Mn2ZrTaO8 in Cmmm
functional: ML-r2SCAN+U
Drude plasma energy ħΩ_p: 2.14 eV

AgAu6Zn5 in Cmmm
functional: ML-DFT-r2SCAN
Drude plasma energy ħΩ_p: 8.39 eV

Sc8Ge3PSe4 in R-3m
functional: ML-DFT-r2SCAN
Drude plasma energy ħΩ_p: 3.01 eV

In3Cu5Ni3 in Immm
functional: ML-DFT-r2SCAN
Drude plasma energy ħΩ_p: 5.57 eV

Hf3NP2 in P-3m1
functional: ML-DFT-r2SCAN
Drude plasma energy ħΩ_p: 5.73 eV

WIrPt6 in C2/m
functional: ML-DFT-r2SCAN
Drude plasma energy ħΩ_p: 3.91 eV

Fe2CoPt6 in Fmmm
functional: ML-DFT-r2SCAN
Drude plasma energy ħΩ_p: 6.08 eV

Cs2RbO in C2/m
functional: ML-r2SCAN, from the Fermi surface
average plasma frequency ω_p: 1.87 eV